These calculated values have been blurred a little, so none is exact

| Compound | Space group | Case | Theory | Remark | Energy of the +8/+6 transition above the valence band top [eV] |
|---|---|---|---|---|---|
| monoclinic HfO2 | P21/c | single N interstitial adjacent to S occupying one O site | approximate HSE06 | S_O–N_i(+8) may not be converged; S_O–N_i(+6) may not be converged; S_O–N_i can rearrange into a lower defect; a level of S_O–N_i may be missing | 0.66 |